These calculated values have been blurred a little, so none is exact.

The transition level above valence band (-1/-2) that approximate r²SCAN assigns to the C_S–Nb_Mo pair in 2H-MoS2 is about 0.96 eV.
The value we adopt for the approximate HSE binding energy (positive if they attract) (between neutral defects) of the B_Ga–V_As pair in zinc-blende GaAs (F-43m) (remark: B_Ga–v_As can rearrange into a lower defect; v_As can rearrange into a lower defect) is 0.34 eV.
For the Al–vacancy pair moving on the Ni sublattice in fcc Ni, the activation energy of diffusion at the approximate r²SCAN level of theory is 2.79 eV.
In the case of the Al_Si–Al_Si pair in Si2N2O (Cmc21), the binding energy (positive if they attract) (between neutral defects) from approximate HSE is about 0.30 eV.
The approximate r2SCAN+rVV10 with HSE06 band edges functional places the valence offset (film less substrate) for the SnS(100) [Pnma]/Bi2Te3(0001) [R-3m] heterointerface at about 0.53 eV.
Going by approximate r²SCAN, the energy relative to the main interface site (in place of In, in the third atomic layer of InP) for Si substituting for Al or In at the In0.5Al0.5As/InP(001) interface (1.43×10¹⁴ cm⁻²) should be 0.01 eV.
The approximate r²SCAN number for the lowest energy found relative to the nearest pair (charge 0, 5.39 Å apart) of the Hf_La–N_O pair in A-La2O3 is 0.6 eV.
What does approximate r2SCAN (Ansatz, on a learned potential's structure, cutoff ev: 650, mesh ang: 48) give for the segregation energy per defect of the Mo Σ3(112) grain boundary with O substituted at the loose site (2× supercell)? -0.13 eV.
The approximate PBE0 result for the transition level above valence band (-1/-2) of the Ge_Y–Zr_Y pair in cubic Y2O3 is 4.85 eV.
Going by approximate r2SCAN (VASP, relaxed, spin orbit: False), the shift of the electron barrier for substitutional Sb on Ge site 4 of plane 4, with 3 Ge and 1 Si nearest neighbors, in sample 3 of an amorphous Ti0.50(Si,Ge)0.50 contact to Si0.5Ge0.5 should be -0.74 eV.
Within approximate HSE, the binding energy (positive if they attract) (between neutral defects) for the Zn_In–F_i pair in cubic In2O3 (remark: Zn_In–F_i(0) can rearrange into a lower defect; the host may rearrange around Zn_In–F_i(0); Zn_In–F_i can rearrange into a lower defect; F_i can rearrange into a lower defect) comes to about 0.53 eV.
